Calculated results with some random noise added

When Mg on Sc moving with a neighbouring V_Sc with charge -4 in Sc2O3 (bixbyite) is calculated with approximate r2SCAN (remark: The guest and the vacancy have formal charges of one sign, so they may repel, and be kept together only by the definition), the long-range migration barrier (in all three dimensions) is 2.07 eV. When mobile interstitial B carrying total charge +3 in InP (F-43m) (zinc-blende) is calculated with approximate r2SCAN (remark: The lowest form's or the saddle's largest moves, in the smaller cell and then in HSE06, add up to over 0.8 Å, so HSE06's value is less sure), the migration energy (in all three dimensions) is 1.1 eV. We ran approximate r2SCAN on Cl interstitial carrying total charge -1 in garnet Y3Al5O12 (remark: In r2SCAN a form with the displaced host atom further from the guest, or the host further rearranged, lies up to 0.7 eV below the lowest compact form) and found that its migration barrier (along [1 -1 1]) is 1.09 eV. We ran approximate r2SCAN on the +1 state of mobile interstitial Ti in Ge (Fd-3m) (diamond-cubic, unpaired electrons: 3) and found that its migration barrier (in all three dimensions) is 1.7 eV. We ran approximate r2SCAN on diffusing W interstitials with charge +2 in HfSiO4 (I41/amd) (zircon-type, unpaired electrons: 2) and found that its activation energy for migration (along [0 0 1]) is 0.67 eV. When migration of interstitial He in TaN (P-6m2) (WC-type) is calculated with approximate r2SCAN, the diffusion barrier (along [0 0 1]) is 1.36 eV.